Learned estimates of DFT results for possibly hypothetical materials:

## orthorhombic Sr$_{3}$Pt$_{2}$O$_{5}$ (space group Immm, No. 71)
ML-r2SCAN and HSE06 results
static permittivity: 13